1. GeSi7O16 [No. 71]: ML-r2SCAN average lattice thermal conductivity κL at 300 K without isotope scattering (Boltzmann transport equation, r2SCAN) 50 W/(m K)
2. Sr2Ta2Zn3Bi2O7 [No. 194], at T = 300 K: ML-r²SCAN+rVV10 phonon thermal conductivity of the isotopically pure crystal 3.9 W/(m K)
3. Al4Sb3P [No. 121]: ML-r²SCAN+rVV10 average lattice thermal conductivity κL at 300 K without isotope scattering (Boltzmann transport equation, r2SCAN) 35 W/(m K)
4. CoH16C17N10O7 [No. 4]: ML-r2SCAN average lattice thermal conductivity κL at 300 K without isotope scattering (Boltzmann transport equation, r2SCAN) 1.46 W/(m K)
5. FeScSe3 [No. 11], at T = 300 K: ML-r2SCAN phonon thermal conductivity of the isotopically pure crystal 3.15 W/(m K)
6. Sc2Sn2Se5SO [No. 5], at T = 300 K: ML-r²SCAN+rVV10 phonon thermal conductivity of the isotopically pure crystal 2.35 W/(m K)
7. BeZnSn2As4 [No. 82]: ML-r2SCAN average lattice thermal conductivity κL at 300 K without isotope scattering (Boltzmann transport equation, r2SCAN) 19.5 W/(m K)
8. InSbS4 [No. 10], at T = 300 K: ML-r²SCAN+rVV10 phonon thermal conductivity of the isotopically pure crystal 7.8 W/(m K)
9. Li2SnS3 [No. 9], at T = 300 K: ML-r2SCAN phonon thermal conductivity of the isotopically pure crystal 4.7 W/(m K)
10. Li8ZrO6 [No. 185]: ML-r2SCAN average lattice thermal conductivity κL at 300 K without isotope scattering (Boltzmann transport equation, r2SCAN) 5.0 W/(m K)
11. Mn2Zn3TeSe4 [P21]: ML-r2SCAN average lattice thermal conductivity κL at 300 K without isotope scattering (Boltzmann transport equation, r2SCAN) 7.4 W/(m K)
12. SrMgZnF6 [Cc], at 300 K: ML-r²SCAN+U phonon thermal conductivity of the isotopically pure crystal 2.17 W/(m K)